Surrogate-model predictions

- zirconium ditelluride (0001) grown on thallium bromide (110): ML-predicted r2SCAN+rVV10 (remark: this method failed a lab check: work of separation) work of separation 0.28 J/m²
- Fd-3m Bi2Ir2O7(110) on F-43m LiAlSi(110): ML-predicted r2SCAN+rVV10 (remark: this method failed a lab check: work of separation) work of separation 2.51 J/m²
- Ag(111) on CaO(001) (rock salt structure): ML-predicted r2SCAN+rVV10 (remark: this method failed a lab check: a work of adhesion's change between two substrates) work of separation 0.73 J/m²
- potassium bromide (110) grown on sodium oxide (110): ML-predicted r2SCAN+rVV10 work of separation 0.49 J/m²
- Pnma Co2Si(101) on R-3 MnTiO3(10-14): ML-predicted r2SCAN+rVV10 (remark: this method failed a lab check: work of separation) work of separation 1.66 J/m²
- potassium tantalate (110) grown on strontium stannate (001): ML-predicted r2SCAN+rVV10 work of separation 3.02 J/m²
- vanadium aluminum carbide (10-10) grown on tin(100): ML-predicted r2SCAN+rVV10 work of separation 1.53 J/m²
- copper diselenide (001) grown on titanium monosilicide (210): ML-predicted r2SCAN+rVV10 work of separation 1.9 J/m²
- ruthenium aluminide (110) on lanthanum phosphate (010): ML-predicted r2SCAN+rVV10 (remark: this method failed a lab check: a work of adhesion's change between two substrates) work of separation 0.71 J/m²
- NdMg2(100) grown on zirconium tritelluride (001): ML-predicted r2SCAN+rVV10 work of separation 1.59 J/m²
- NdMg2(111) grown on YGe3(001): ML-predicted r2SCAN+rVV10 work of separation 2.16 J/m²
- thorium monotelluride (100) grown on hafnium nitride (100): ML-predicted r2SCAN+rVV10 work of separation 2.43 J/m²
- Fm-3m NbN(100) on R-3m Sb(0001): ML-predicted r2SCAN+rVV10 work of separation 0.8 J/m²
- Ti2AlC(0001) grown on diniobium carbide (100): ML-predicted r2SCAN+rVV10 work of separation 3.38 J/m²
- Cu3Au(111) on ZrO2(100) (polar orthorhombic hafnia structure): ML-predicted r2SCAN+rVV10 (remark: this method failed a lab check: a work of adhesion's change between two substrates) work of separation 0.81 J/m²
- LaCd(110) grown on strontium stannate (010): ML-predicted r2SCAN+rVV10 (remark: this method failed a lab check: work of separation) work of separation 2.94 J/m²
- lanthanum(111) on osmium dioxide (110): ML-predicted r2SCAN+rVV10 (remark: this method has passed no lab check, and failed one on pairs that react) work of separation 4.44 J/m²
- gadolinium antimonide (100) grown on molybdenum phosphide (10-11): ML-predicted r2SCAN+rVV10 work of separation 2.67 J/m²
- NdCd(100) grown on platinum monogermanide (001): ML-predicted r2SCAN+rVV10 work of separation 3.22 J/m²
- VNi3(112) grown on titanium trialuminide (101): ML-predicted r2SCAN+rVV10 work of separation 4.13 J/m²
- P-62m Pd2Si(10-10) on P42/nmc ZrO2(101): ML-predicted r2SCAN+rVV10 (remark: this method failed a lab check: work of separation) work of separation 1.48 J/m²
- Ca4As2O(001) grown on Na2HgO2(001): ML-predicted r2SCAN+rVV10 work of separation 0.85 J/m²
- nickel monoaluminide (110) on disilicon dinitride oxide (010): ML-predicted r2SCAN+rVV10 (remark: this method failed its lab check) work of separation 1.98 J/m²
- thorium silicate (110) grown on RbErS2(10-11): ML-predicted r2SCAN+rVV10 work of separation 0.56 J/m²